Machine-learning estimates, not calculations

compound & functional & remark & result \\
\hline
cubic Rh(110)/trigonal MgO$_{2}$H$_{2}$(0001) & ML-estimated r²SCAN+rVV10 & this method failed a lab check: work of separation & ideal work of separation (W$_{sep}$) 0.62 J m-2 \\
tetragonal Ca$_{4}$As$_{2}$O(101)/cubic K$_{2}$O(111) & ML-estimated r²SCAN+rVV10 & - & ideal work of separation (W$_{sep}$) 0.95 J m-2 \\
cubic Ag(110)/orthorhombic NiFe$_{2}$O$_{4}$(100) [spinel (110)] & ML-estimated r²SCAN+rVV10 & this method failed a lab check: work of separation & ideal work of separation (W$_{sep}$) 1.27 J m-2 \\
Pm-3m TiIr3(100) on Cmc21 SrBi2Ta2O9(100) & ML-estimated r²SCAN+rVV10 & this method failed a lab check: work of separation & ideal work of separation (W$_{sep}$) 3.38 J m-2 \\
cubic TiPtGe(100)/cubic ZnSe(110) & ML-estimated r²SCAN+rVV10 & - & ideal work of separation (W$_{sep}$) 1.17 J m-2 \\
RhSi(001) with a Cr(110) overlayer & ML-estimated r²SCAN+rVV10 & this method has passed no lab check, and failed one on pairs that react & separation work 3.84 J m-2 \\
cubic YPd$_{3}$(110)/cubic Rh(110) & ML-estimated r²SCAN+rVV10 & - & ideal work of separation (W$_{sep}$) 3.72 J m-2 \\
PbF$_{2}$(110) with an Al(111) overlayer & ML-estimated r²SCAN+rVV10 & this method failed a lab check: a work of adhesion's change between two substrates & separation work 0.76 J m-2 \\
cubic Co$_{2}$MnGe(111)/cubic Rb$_{2}$PbCl$_{6}$(111) & ML-estimated r²SCAN+rVV10 & this method failed a lab check: work of separation & ideal work of separation (W$_{sep}$) 1.77 J m-2 \\
cubic MgCu$_{2}$(110)/monoclinic Nb$_{2}$O$_{5}$(111) & ML-estimated r²SCAN+rVV10 & this method failed a lab check: work of separation & ideal work of separation (W$_{sep}$) 1.74 J m-2 \\
orthorhombic Cu$_{3}$Al(100)/hexagonal YCu$_{5}$(0001) & ML-estimated r²SCAN+rVV10 & - & ideal work of separation (W$_{sep}$) 3.29 J m-2 \\
hexagonal Mg(0001)/cubic YbHg(100) & ML-estimated r²SCAN+rVV10 & - & ideal work of separation (W$_{sep}$) 1.69 J m-2 \\
Pm-3m LaMg(111) on Pm-3m TbZn(111) & ML-estimated r²SCAN+rVV10 & - & ideal work of separation (W$_{sep}$) 2.11 J m-2 \\
cubic V$_{3}$Ge(110)/orthorhombic KNbO$_{3}$(010) & ML-estimated r²SCAN+rVV10 & this method failed a lab check: work of separation & ideal work of separation (W$_{sep}$) 2.41 J m-2 \\
cubic FeNi$_{3}$(111)/cubic Mg$_{2}$Sn(111) & ML-estimated r²SCAN+rVV10 & this method failed a lab check: work of separation & ideal work of separation (W$_{sep}$) 1.97 J m-2 \\
cubic Th(111)/rhombohedral RbErS$_{2}$(10$\bar{1}$1) & ML-estimated r²SCAN+rVV10 & this method failed a lab check: work of separation & ideal work of separation (W$_{sep}$) 1.04 J m-2 \\
Pb(001) on OsO2(101) (rutile structure) & ML-estimated r²SCAN+rVV10 & this method has passed no lab check, and failed one on pairs that react & separation work 1.05 J m-2 \\
rhombohedral Ti$_{8}$C$_{5}$(01$\bar{1}$2)/cubic PbF$_{2}$(110) & ML-estimated r²SCAN+rVV10 & this method failed a lab check: work of separation & ideal work of separation (W$_{sep}$) 1.49 J m-2 \\
orthorhombic AlInN$_{2}$(010) [wurtzite (10-10)]/rhombohedral MgTiO$_{3}$(01$\bar{1}$2) & ML-estimated r²SCAN+rVV10 & - & ideal work of separation (W$_{sep}$) 1.31 J m-2 \\
cubic Sr$_{3}$BiN(110)/orthorhombic Ca$_{2}$Al$_{2}$O$_{5}$(010) & ML-estimated r²SCAN+rVV10 & - & ideal work of separation (W$_{sep}$) 1.25 J m-2 \\
tetragonal CuMnAs(100)/rhombohedral ScCl$_{3}$(0001) & ML-estimated r²SCAN+rVV10 & this method failed a lab check: work of separation & ideal work of separation (W$_{sep}$) 0.32 J m-2 \\
cubic Nb$_{3}$Au(100)/cubic ZrW$_{2}$(110) & ML-estimated r²SCAN+rVV10 & - & ideal work of separation (W$_{sep}$) 4.99 J m-2 \\
rhombohedral Sr$_{2}$NBr(10$\bar{1}$4)/tetragonal BaTiO$_{3}$(210) & ML-estimated r²SCAN+rVV10 & - & ideal work of separation (W$_{sep}$) 2.23 J m-2 \\
monoclinic Cu$_{2}$SiS$_{3}$(010)/cubic K$_{3}$AuO(110) & ML-estimated r²SCAN+rVV10 & - & ideal work of separation (W$_{sep}$) 0.8 J m-2 \\
rhombohedral CrI$_{3}$(0001)/monoclinic BiVO$_{4}$(010) & ML-estimated r²SCAN+rVV10 & - & ideal work of separation (W$_{sep}$) 0.25 J m-2 \\
Ni(111) on WSi2(101) (molybdenum disilicide structure) & ML-estimated r²SCAN+rVV10 & this method has passed no lab check, and failed one on pairs that react & separation work 4.46 J m-2 \\
P4/nmm LaOBr(001) on Fm-3m AgBr(100) & ML-estimated r²SCAN+rVV10 & - & ideal work of separation (W$_{sep}$) 0.46 J m-2 \\
MgWO$_{4}$($\bar{1}$11) with an Ir(111) overlayer & ML-estimated r²SCAN+rVV10 & this method failed a lab check: a work of adhesion's change between two substrates & separation work 1.08 J m-2 \\
cubic HfIr$_{3}$(100)/cubic ZnSe(100) & ML-estimated r²SCAN+rVV10 & this method failed a lab check: work of separation & ideal work of separation (W$_{sep}$) 2.94 J m-2 \\
Pm-3m NdHg(111) on P42/mnm IrO2(101) & ML-estimated r²SCAN+rVV10 & - & ideal work of separation (W$_{sep}$) 4.01 J m-2 \\
Pmmn Cu3Al(001) on R-3m NaTmS2(0001) & ML-estimated r²SCAN+rVV10 & this method failed a lab check: work of separation & ideal work of separation (W$_{sep}$) 0.55 J m-2 \\
VB(111) with a K(110) overlayer & ML-estimated r²SCAN+rVV10 & this method has passed no lab check, and failed one on pairs that react & separation work 1.09 J m-2 \\